These calculated values have been blurred a little, so none is exact

| Crystal | Space group | Case | Method | Remark | Result |
|---|---|---|---|---|---|
| monoclinic ZrO2 | - | fluorine interstitial next to a titanium dopant on a zirconium site | approximate DFT-HSE06 | the host may rearrange around Ti_Zr–F_i(0); Ti_Zr–F_i can rearrange into a lower defect; the host may rearrange around F_i(0); F_i can rearrange into a lower defect | binding energy (positive if they attract) (between neutral defects) 0.57 eV |
| hafnium oxide HfO2 | No. 29 | nitrogen dopant on an oxygen site next to a carbon dopant on an oxygen site | approximate DFT-HSE06 | C_O–N_O(+5) may not be converged; the host may rearrange around C_O(+6); C_O(+6) may not be converged; the host may rearrange around N_O(+7); N_O(+7) may not be converged | binding energy (positive if they attract) (Fermi level at the host's own trapped hole's level) -5.27 eV |
| corundum (Al2O3) | - | calcium dopant on an aluminum site next to a carbon dopant on an aluminum site | approximate DFT-HSE06 | - | binding energy (positive if they attract) (C_Al(+1) + Ca_Al(0) → C_Al–Ca_Al(+1)) 1.55 eV |
| Si | - | hydrogen interstitial next to a substitutional gold impurity | approximate DFT-HSE06 | - | binding energy (positive if they attract) (Au_Si(-1) + H_i(+1) → Au_Si–H_i(0)) 1.16 eV |
| gallium nitride GaN | - | calcium dopant on a gallium site next to an aluminum dopant on a gallium site | approximate DFT-HSE06 | - | binding energy (positive if they attract) (Fermi level at mid-gap) 0.13 eV |
| 4H-SiC | No. 186 | sulfur dopant on a carbon site next to a phosphorus dopant on a carbon site | approximate DFT-HSE06 | - | binding energy (positive if they attract) (P_C(+1) + S_C(0) + e⁻ → P_C–S_C(0)) 0 eV |
| hafnium zirconium oxide HfZrO4 | No. 7 | silicon dopant on a hafnium site next to a gallium dopant on a hafnium site, ordered alloy | approximate DFT-HSE06 | the host may rearrange around Ga_Hf–Si_Hf(+1) | binding energy (positive if they attract) (Ga_Hf(0) + Si_Hf(+1) → Ga_Hf–Si_Hf(+1)) 0.23 eV |